At the ML-r²SCAN level, triclinic AsKO6SrTe (P-1, no. 2) shows a compression modulus of 40.4 GPa. At the ML-r²SCAN+rVV10 level, Rb2SnF6 (Fm-3m) shows a compression modulus of 23.9 GPa. At the ML-r²SCAN level, orthorhombic CuIr5Mg6 (Imma, no. 74) shows a compression modulus of 142 GPa. At the ML-r²SCAN+rVV10 level, orthorhombic AlF13NO2Zr (Pbcm, no. 57) shows a compression modulus of 24.9 GPa.